Estimates from a network trained on simulations for known or invented materials (not calculations):

ML-r2SCAN+rVV10 predicts that Ca₂N/1L SnS₂ has a rigid work of separation of 2.9 J/m2.
ML-r2SCAN+rVV10 predicts that Os (0001)/1L α-In₂Se₃ (octahedral In down) has a rigid work of separation of 2.5 J/m2.
ML-r2SCAN+rVV10 predicts that monolayer PtS2 on WSi2(110) has a rigid work of separation of 1.4 J/m2.
ML-r2SCAN+rVV10 predicts that monolayer h-BN on VN(100) has a rigid work of separation of 0.4 J/m2.
ML-r2SCAN+rVV10 gives NiTe₂/1L TiS₃ a rigid work of separation of 0.3 J/m2.
ML-r2SCAN+rVV10 predicts that monolayer BiOBr on NbN(100) has a rigid work of separation of 0.7 J/m2.
ML-r2SCAN+rVV10 predicts that monolayer WS2 on ZrN(100) has a rigid work of separation of 1.1 J/m2.
ML-r2SCAN+rVV10 gives As (011̄2)/1L MoSSe (Se side down) a rigid work of separation of 0.4 J/m2.
ML-r2SCAN+rVV10 predicts that monolayer WSSe (S side down) on TiN(110) has a rigid work of separation of 1.2 J/m2.
ML-r2SCAN+rVV10 gives PdBi₂/1L PtS₂ a rigid work of separation of 0.4 J/m2.
ML-r2SCAN+rVV10 gives monolayer h-BN on Mo(111) a rigid work of separation of 0.5 J/m2.
ML-r2SCAN+rVV10 predicts that Ca₂N/1L MoSSe (Se side down) has a rigid work of separation of 1.2 J/m2.
ML-r2SCAN+rVV10 gives monolayer BiOBr on Rh(100) a rigid work of separation of 0.8 J/m2.
ML-r2SCAN+rVV10 gives HfN (100)/1L WSSe (Se side down) a rigid work of separation of 1.0 J/m2.
ML-r2SCAN+rVV10 gives monolayer SnO on NiSi2(110) a rigid work of separation of 0.9 J/m2.
ML-r2SCAN+rVV10 gives Td-MoTe₂/1L Bi₂Se₃ a rigid work of separation of 0.3 J/m2.
ML-r2SCAN+rVV10 gives VN (100)/1L MoS₂ a rigid work of separation of 0.7 J/m2.
ML-r2SCAN+rVV10 gives ZrTe₂/1L HfSe₂ a rigid work of separation of 0.2 J/m2.
ML-r2SCAN+rVV10 predicts that monolayer ZrNCl on Td-WTe2 has a rigid work of separation of 0.2 J/m2.
ML-r2SCAN+rVV10 predicts that monolayer h-BN on AuAl2(111) has a rigid work of separation of 0.3 J/m2.
ML-r2SCAN+rVV10 gives Td-MoTe₂/1L WSi₂N₄ a rigid work of separation of 0.3 J/m2.
ML-r2SCAN+rVV10 predicts that In (101)/1L PtSe₂ has a rigid work of separation of 0.6 J/m2.
ML-r2SCAN+rVV10 predicts that monolayer InSe on Cr(110) has a rigid work of separation of 4.0 J/m2.
ML-r2SCAN+rVV10 predicts that Ir (110)/1L antimonene has a rigid work of separation of 3.7 J/m2.